Q: What does ML-r2SCAN+U+rVV10 give for F6MnRh [P-1, no. 2] (remark: without LO-TO splitting)?
A: The ω_max(Γ) is 576 cm^-1.

Q: What does ML-r2SCAN+rVV10 give for AgAlMg2S4 [Pmn21, no. 31] (remark: without LO-TO splitting)?
A: The ω_max(Γ) is 443 cm^-1.

Q: What does ML-r2SCAN+U give for GeS4W [I41md, no. 109] (remark: without LO-TO splitting)?
A: The ω_max(Γ) is 427 cm^-1.

Q: What does ML-hybrid DFT (HSE06) give for AgGeLiO3 [C2/c, no. 15] (remark: without LO-TO splitting)?
A: The ω_max(Γ) is 829 cm^-1.

Task: estimate the ML-DFT (r2SCAN) result for Al2BaGeO6 [Pm, no. 6] (remark: without LO-TO splitting).
Answer: ω_max(Γ) 921 cm^-1

Q: What does ML-r2SCAN+U give for CaF5Fe [P21/c, no. 14] (remark: without LO-TO splitting)?
A: The ω_max(Γ) is 602 cm^-1.

Task: estimate the ML-r2SCAN+U result for La2SnFeO6 [P21/c] (remark: without LO-TO splitting).
Answer: ω_max(Γ) 634 cm^-1

Q: What does ML-DFT (r2SCAN) give for K3NO3PRb [P213, no. 198] (remark: without LO-TO splitting)?
A: The ω_max(Γ) is 1096 cm^-1.

Task: estimate the ML-r2SCAN+U+rVV10 result for F11FeZr2 [Ibam, no. 72] (remark: without LO-TO splitting).
Answer: ω_max(Γ) 698 cm^-1

Q: What does ML-DFT (r2SCAN) give for GaO5ScTi [Pnma, no. 62] (remark: without LO-TO splitting)?
A: The ω_max(Γ) is 869 cm^-1.

Task: estimate the ML-DFT (r2SCAN) result for CoCuO6TiY [C2/c, no. 15] (remark: without LO-TO splitting).
Answer: ω_max(Γ) 719 cm^-1

Task: estimate the ML-r2SCAN+U result for NaLiNi(PO4)F [P21/c] (remark: without LO-TO splitting).
Answer: ω_max(Γ) 1123 cm^-1

Q: What does ML-r2SCAN+rVV10 give for C7H3NO4Pb [P21/c, no. 14] (remark: without LO-TO splitting)?
A: The ω_max(Γ) is 3268 cm^-1.

Q: What does ML-DFT (r2SCAN) give for LaNb8Sc3Se4 [R-3m, no. 166] (remark: without LO-TO splitting)?
A: The ω_max(Γ) is 279 cm^-1.

Task: estimate the ML-r2SCAN+U result for Sc2Ti2FeW4O16 [I41/amd] (remark: without LO-TO splitting).
Answer: ω_max(Γ) 814 cm^-1

Q: What does ML-r2SCAN+rVV10 give for BaClCuH3O3 [P21/m, no. 11] (remark: without LO-TO splitting)?
A: The ω_max(Γ) is 3775 cm^-1.

Task: estimate the ML-DFT (r2SCAN) result for CrCu3Se2Te3 [P-4m2, no. 115] (remark: without LO-TO splitting).
Answer: ω_max(Γ) 287 cm^-1

Task: estimate the ML-r2SCAN+rVV10 result for BrF2IPb2 [P4mm, no. 99] (remark: without LO-TO splitting).
Answer: ω_max(Γ) 273 cm^-1

Q: What does ML-DFT (r2SCAN) give for B5CSi [Cm, no. 8] (remark: without LO-TO splitting)?
A: The ω_max(Γ) is 1210 cm^-1.

Q: What does ML-r2SCAN+U give for MnIn2TeO8 [Cmmm] (remark: without LO-TO splitting)?
A: The ω_max(Γ) is 777 cm^-1.

Task: estimate the ML-DFT (r2SCAN) result for I2Te2Th [C2/m, no. 12] (remark: without LO-TO splitting).
Answer: ω_max(Γ) 194 cm^-1

Q: What does ML-PBEsol+U give for Co2V2O7 (cobalt pyrovanadate) [C2/m, no. 12] (remark: without LO-TO splitting)?
A: The ω_max(Γ) is 931 cm^-1.

Q: What does ML-DFT (r2SCAN) give for Ba3Na2Sr3V2S6O6 [R-3c] (remark: without LO-TO splitting)?
A: The ω_max(Γ) is 833 cm^-1.

Q: What does ML-DFT (r2SCAN) give for Fe6Ga6Sn [P6/mmm, no. 191] (remark: without LO-TO splitting)?
A: The ω_max(Γ) is 296 cm^-1.

Task: estimate the ML-r2SCAN+rVV10 result for HgPt2S3 [Pnma, no. 62] (remark: without LO-TO splitting).
Answer: ω_max(Γ) 413 cm^-1

Q: What does ML-PBEsol+U give for AgCuF4 [P21/c] (remark: without LO-TO splitting)?
A: The ω_max(Γ) is 507 cm^-1.

Task: estimate the ML-DFT (r2SCAN) result for Pt2ScSn2Ta [Pmn21, no. 31] (remark: without LO-TO splitting).
Answer: ω_max(Γ) 250 cm^-1

Task: estimate the ML-r2SCAN+rVV10 result for KTe4Y [P4/nbm, no. 125] (remark: without LO-TO splitting).
Answer: ω_max(Γ) 195 cm^-1

Task: estimate the ML-r2SCANh result for NpO6PaRb [Imma, no. 74] (remark: without LO-TO splitting).
Answer: ω_max(Γ) 816 cm^-1

Task: estimate the ML-DFT (r2SCAN) result for LiTaF6 (lithium hexafluorotantalate) [R-3, no. 148] (remark: without LO-TO splitting).
Answer: ω_max(Γ) 692 cm^-1

Task: estimate the ML-DFT (r2SCAN) result for AsBeSb [P41212, no. 92] (remark: without LO-TO splitting).
Answer: ω_max(Γ) 512 cm^-1

Task: estimate the ML-DFT (r2SCAN) result for SrAlF5 (strontium aluminum fluoride) [Pmc21, no. 26] (remark: without LO-TO splitting).
Answer: ω_max(Γ) 709 cm^-1